Surrogate-model predictions

Within surrogate r2SCAN+rVV10, the tetragonal NbPd<sub>3</sub>(001)/orthorhombic HfSi(110) interface is found to have a work per unit area to separate the interface into two free surfaces of 3.68 J/m².
Within surrogate r2SCAN+rVV10, the tetragonal Cr<sub>5</sub>B<sub>3</sub>(112)/orthorhombic Ru<sub>2</sub>Si(100) interface is found to have a work per unit area to separate the interface into two free surfaces of 5.63 J/m².
Within surrogate r2SCAN+rVV10, the orthorhombic Cu<sub>2</sub>GeTe<sub>3</sub>(010)/spinel ZnRh<sub>2</sub>O<sub>4</sub>(110) interface (remark: this method failed a lab check: work of separation) is found to have a work per unit area to separate the interface into two free surfaces of 1.42 J/m².
Within surrogate r2SCAN+rVV10, C2/m Pt3Si(110) on Fd-3m HfMo2(111) is found to have a work per unit area to separate the interface into two free surfaces of 5.59 J/m².
Within surrogate r2SCAN+rVV10, Im-3m W(100) on I-4 Ni3P(100) is found to have a work per unit area to separate the interface into two free surfaces of 5.5 J/m².
Within surrogate r2SCAN+rVV10, the monoclinic Sr<sub>2</sub>Ru<sub>3</sub>O<sub>10</sub>(10-1)/tetragonal PbTiO<sub>3</sub>(100) interface (remark: this method failed a lab check: work of separation) is found to have a work per unit area to separate the interface into two free surfaces of 1.85 J/m².
the TaN(10-10) [P-62m]/bcc Li(100) interface was studied in surrogate r2SCAN+rVV10, where its work per unit area to separate the interface into two free surfaces equals 3.02 J/m².
Within surrogate r2SCAN+rVV10, AgMg(110) on CaSnO3(001) (orthorhombic perovskite structure) (remark: this method failed a lab check: a work of adhesion's change between two substrates) is found to have a reversible work per unit area to separate the interface into two free surfaces of 1.8 J/m².
Fm-3m Ac(111) on P6422 TaSi2(10-10) was studied in surrogate r2SCAN+rVV10, where its work per unit area to separate the interface into two free surfaces equals 2.63 J/m².
Within surrogate r2SCAN+rVV10, the hexagonal LaZn<sub>5</sub>(0001)/tetragonal BiOCl(001) interface (remark: this method failed a lab check: work of separation) is found to have a work per unit area to separate the interface into two free surfaces of 0.5 J/m².
Within surrogate r2SCAN+rVV10, the rock-salt HgPo(100)/orthorhombic Ca<sub>3</sub>VN<sub>3</sub>(100) interface (remark: this method failed a lab check: work of separation) is found to have a work per unit area to separate the interface into two free surfaces of 1.04 J/m².
Within surrogate r2SCAN+rVV10, the orthorhombic Fe<sub>3</sub>C(110)/cubic TiRu(100) interface is found to have a work per unit area to separate the interface into two free surfaces of 4.51 J/m².
Cmcm ZrSi(111) on Cmc21 WP2(010) was studied in surrogate r2SCAN+rVV10, where its work per unit area to separate the interface into two free surfaces equals 2.32 J/m².
the cubic NdSe(100)/cubic GeTe(100) interface was studied in surrogate r2SCAN+rVV10 (remark: this method failed a lab check: work of separation), where its work per unit area to separate the interface into two free surfaces equals 1.17 J/m².
Within surrogate r2SCAN+rVV10, the cubic GaN(100)/cubic InSb(110) interface is found to have a work per unit area to separate the interface into two free surfaces of 2.29 J/m².
Within surrogate r2SCAN+rVV10, the tetragonal YB<sub>4</sub>(100)/fcc Au(100) interface is found to have a work per unit area to separate the interface into two free surfaces of 2.77 J/m².
the rhombohedral Sb(0001)/tetragonal TaMoN(001) interface was studied in surrogate r2SCAN+rVV10, where its work per unit area to separate the interface into two free surfaces equals 0.82 J/m².
NiAl(110) on PtCoO2(11−20) (delafossite structure) was studied in surrogate r2SCAN+rVV10 (remark: this method has passed no lab check, and failed one on pairs that react), where its reversible work per unit area to separate the interface into two free surfaces equals 2.85 J/m².
a Ga(010) coating on TiSi<sub>2</sub>(001) (C54 structure) was studied in surrogate r2SCAN+rVV10 (remark: this method has passed no lab check, and failed one on pairs that react), where its reversible work per unit area to separate the interface into two free surfaces equals 2.12 J/m².
Within surrogate r2SCAN+rVV10, Fm-3m Ir(111) on P63/mmc Ru(0001) is found to have a work per unit area to separate the interface into two free surfaces of 6.3 J/m².
Within surrogate r2SCAN+rVV10, P-3m1 Ni2In3(10-10) on Pm-3m ErMg(100) is found to have a work per unit area to separate the interface into two free surfaces of 2.87 J/m².
the cubic ScSb(100)/tetragonal LaOCl(001) interface was studied in surrogate r2SCAN+rVV10 (remark: this method failed a lab check: work of separation), where its work per unit area to separate the interface into two free surfaces equals 0.82 J/m².
Within surrogate r2SCAN+rVV10, the cubic Mo<sub>3</sub>Ge(111)/rhombohedral Ge<sub>4</sub>As<sub>2</sub>Te<sub>7</sub>(0001) interface (remark: this method failed a lab check: work of separation) is found to have a work per unit area to separate the interface into two free surfaces of 2.69 J/m².
the monoclinic Pt<sub>3</sub>Si(10-1)/cubic Pd<sub>3</sub>Sn(110) interface was studied in surrogate r2SCAN+rVV10, where its work per unit area to separate the interface into two free surfaces equals 3.17 J/m².